Calculated results with some random noise added

[approximate HSE06] m-HfO2, C on O's site next to Zr on Hf's site (remark: C_O–Zr_Hf(+6) has rearranged away from the named sites; C_O–Zr_Hf(+6) may not be converged): thermodynamic charge transition level (+6/+4) from the valence band = 1.59 eV
[approximate HSE06] alpha-Al2O3, carbon in place of one oxygen atom next to fluorine replacing an oxygen atom: thermodynamic charge transition level (+3/+2) from the valence band = 2.67 eV
[approximate HSE06] alpha-quartz SiO2 [P3221], C_O-V_O pair (remark: C_O–v_O(+1) has rearranged away from the named sites; C_O–v_O(0) has rearranged away from the named sites): transition level for +1/0 relative to the VBM = 4.09 eV